Properties predicted by machine learning for real and hypothetical materials (not calculations)

Calculations on the CuZn(110)–NbB(010) interface with ML-r2SCAN+rVV10 (remark: this method failed a lab check) yield a work of separation of 3.64 J m⁻².

Calculations on the TiAl(101)–Ni2Si(101) interface with ML-r2SCAN+rVV10 (remark: this method failed a lab check) yield a work of separation of 3.95 J m⁻².

Calculations on the CoAl(110)–ZrC(110) interface with ML-r2SCAN+rVV10 (remark: this method failed a lab check) yield a work of separation of 3.83 J m⁻².

With ML-r2SCAN+rVV10, we obtain for the Zn(0001)–ZrO2-terminated BaZrO3(001) interface (remark: this method failed a lab check) a work of separation of 0.78 J m⁻².